These calculated values have been blurred a little, so none is exact.

The lowest energy found at a separation of 5.68 Å relative to the nearest-neighbor pair (charge state 0) for a substitutional nitrogen dopant next to a substitutional boron dopant in Ge, according to approximate DFT (r2SCAN), is -0.03 eV.
This section concerns a substitutional zirconium impurity at the indium site next to a substitutional nitrogen impurity at the oxygen site in c-In2O3, whose lowest energy found at a separation of 4.31 Å relative to the nearest-neighbor pair (charge state 0) in approximate DFT (r2SCAN) is -0.04 eV.
The lowest energy found at a separation of 4.98 Å relative to the nearest-neighbor pair (charge state +2) that approximate DFT (r2SCAN) assigns to a substitutional germanium impurity at the indium site next to a substitutional fluorine impurity at the oxygen site in bixbyite In2O3 (No. 206) is about 0.2 eV.
For a substitutional germanium impurity at the aluminum site next to a substitutional chlorine impurity at the oxygen site in α-Al2O3, approximate DFT (r2SCAN) gives the lowest energy found at a separation of 3.56 Å relative to the nearest-neighbor pair (charge state +2) as about -0.4 eV.
The approximate DFT (r2SCAN) number for the lowest energy found at a separation of 4.4 Å relative to the nearest-neighbor pair (charge state +2) of S on C's site next to Ti on Si's site in 4H-SiC (P63mc) is about 0.7 eV.
The approximate DFT (r2SCAN) result for the lowest energy found at a separation of 4.3 Å relative to the nearest-neighbor pair (charge state -1) of a substitutional fluorine impurity at the oxygen site next to a substitutional carbon impurity at the oxygen site in monoclinic ZrO2 (No. 14) is -0.1 eV.
The lowest energy found at a separation of 5.68 Å relative to the nearest-neighbor pair (charge state 0) that approximate DFT (r2SCAN) assigns to In on Ge's site next to Sb on Ge's site in diamond-cubic Ge (Fd-3m) is about 0.3 eV.
The short answer is that the approximate DFT (r2SCAN) lowest energy found at a separation of 4.43 Å relative to the nearest-neighbor pair (charge state -2) for a substitutional scandium impurity at the hafnium site next to a substitutional nitrogen impurity at the oxygen site in monoclinic HfZrO4 (No. 7, chemically ordered alloy) is about -0.20 eV.
The value we adopt for the approximate DFT (r2SCAN) lowest energy found at a separation of 4.0 Å relative to the nearest-neighbor pair (charge state +2) of a substitutional phosphorus impurity at the silicon site next to a substitutional fluorine impurity at the oxygen site in sinoite (Si2N2O) is -0.7 eV.
In the case of a substitutional lanthanum impurity at the hafnium site next to a substitutional fluorine impurity at the oxygen site in ferroelectric orthorhombic HfO2, the lowest energy found at a separation of 4.8 Å relative to the nearest-neighbor pair (charge state 0) from approximate DFT (r2SCAN) is about 0.25 eV.
With approximate DFT (r2SCAN), the lowest energy found at a separation of 4.25 Å relative to the nearest-neighbor pair (charge state -3) for F on O's site next to a vacancy of Zr in ZrSiO4 (I41/amd) is 0.90 eV.
System: F on O's site next to Y on Hf's site in HfSiO4 (I41/amd); functional: approximate DFT (r2SCAN); lowest energy found at a separation of 4.53 Å relative to the nearest-neighbor pair (charge state 0): 0.1 eV.
The approximate DFT (r2SCAN) prediction for the lowest energy found at a separation of 4.92 Å relative to the nearest-neighbor pair (charge state -1) of a substitutional niobium impurity at the hafnium site next to a substitutional carbon impurity at the oxygen site in baddeleyite-type HfO2 is about 1.34 eV.
Here the lowest energy found at a separation of 4.54 Å relative to the nearest-neighbor pair (charge state -2) for Sc on Hf's site next to Y on Hf's site in monoclinic HfO2 (P21/c) is given by approximate DFT (r2SCAN) as about -0.1 eV.
In the approximate DFT (r2SCAN) description of a substitutional phosphorus dopant next to a substitutional indium dopant in Ge, the lowest energy found at a separation of 4.71 Å relative to the nearest-neighbor pair (charge state 0) is about 0.6 eV.
Modelling a substitutional lithium impurity at the zinc site next to a substitutional lithium impurity at the zinc site in ZnSe with approximate DFT (r2SCAN), one finds that the lowest energy found at a separation of 5.67 Å relative to the nearest-neighbor pair (charge state -2) is about -0.2 eV.
